Surrogate-model predictions for real and hypothetical materials.

formula  functional  remark  interface separation energy [J/m2]
Al$_{3}$Sc(111)/CaMoO$_{4}$(112) stack  ML-r²SCAN+rVV10  this method failed a lab check  1.03
Sn(100)/TiAl-terminated Ti$_{3}$AlC(111) stack  ML-r²SCAN+rVV10  this method failed a lab check  2.80
Au(001) on BaWO4(001) (scheelite structure)  ML-r²SCAN+rVV10  this method failed a lab check  0.50
Tl(0001)/corundum-structured Ga$_{2}$O$_{3}$(11−20) stack  ML-r²SCAN+rVV10  this method failed a lab check  0.61
Y(0001)/ScN(001) stack  ML-r²SCAN+rVV10  this method failed a lab check  1.71
Pd(001) on Ta-ended TaN(0001) (tungsten carbide structure)  ML-r²SCAN+rVV10  this method failed a lab check  5.90
Re(0001)/Ti-terminated Ti$_{2}$AlC(0001) stack  ML-r²SCAN+rVV10  this method failed a lab check  5.46
Pt(001)/Al$_{2}$SiO$_{5}$(101) stack  ML-r²SCAN+rVV10  this method failed a lab check  0.94
Sb(0001) on TiB(210) (FeB structure)  ML-r²SCAN+rVV10  this method failed a lab check  1.53
Nb(110)/W$_{2}$C(111) stack  ML-r²SCAN+rVV10  this method failed a lab check  4.40
Ta(110) on TeO2(100) (paratellurite structure)  ML-r²SCAN+rVV10  this method failed a lab check  5.15
Sn(100) on LaPO4(001) (monazite structure)  ML-r²SCAN+rVV10  this method failed a lab check  0.46
Cd(0001)/Ca-terminated CaZrO$_{3}$(010) stack  ML-r²SCAN+rVV10  this method failed a lab check  0.68
Cr(110)/CaWO$_{4}$(112) stack  ML-r²SCAN+rVV10  this method failed a lab check  1.35
Ir(001) on BaF2(110) (fluorite structure)  ML-r²SCAN+rVV10  this method failed a lab check  0.56
Cu(001) on AlF3(10−10) (rhombohedral trifluoride structure)  ML-r²SCAN+rVV10  this method failed a lab check  0.26
TiAl(101)/CaSnO$_{3}$(001) stack  ML-r²SCAN+rVV10  this method failed a lab check  3.46
In(101) on B-ended ScB2(11−21) (aluminium diboride structure)  ML-r²SCAN+rVV10  this method failed a lab check  1.95
Cu(111)/baddeleyite-structured ZrO$_{2}$(111) stack  ML-r²SCAN+rVV10  this method failed a lab check  0.95
Os(0001)/Pd$_{2}$Si(11−21) stack  ML-r²SCAN+rVV10  this method failed a lab check  4.04
Os(0001)/baddeleyite-structured ZrO$_{2}$(−111) stack  ML-r²SCAN+rVV10  this method failed a lab check  1.54
TiN(001)/Sr-terminated SrSnO$_{3}$(010) stack  ML-r²SCAN+rVV10  this method failed a lab check  0.91
Ni(001)/TaN-terminated Ta$_{2}$N(−12−11) stack  ML-r²SCAN+rVV10  this method failed a lab check  4.57
Pb(111)/SrHfO$_{3}$(001) stack  ML-r²SCAN+rVV10  this method failed a lab check  0.59
Os(0001)/CoO-terminated PtCoO$_{2}$(01−11) stack  ML-r²SCAN+rVV10  this method failed a lab check  2.95
Ta(110)/BeO(10−10) stack  ML-r²SCAN+rVV10  this method failed a lab check  1.12
Ni(111) on Mo2C(101) (ζ-Fe2N structure)  ML-r²SCAN+rVV10  this method failed a lab check  4.09
Au(001)/Ti-terminated Ti$_{2}$AlN(0001) stack  ML-r²SCAN+rVV10  this method failed a lab check  4.58
Tl(0001)/Al-terminated Ti$_{2}$AlN(0001) stack  ML-r²SCAN+rVV10  this method failed a lab check  1.26
W(110)/Mo-terminated Mo$_{2}$B(001) stack  ML-r²SCAN+rVV10  this method failed a lab check  6.00
Ir(111)/BP(110) stack  ML-r²SCAN+rVV10  this method failed a lab check  3.35
Rh(111)/Ta-terminated tungsten carbide-structured TaN(0001) stack  ML-r²SCAN+rVV10  this method failed a lab check  6.50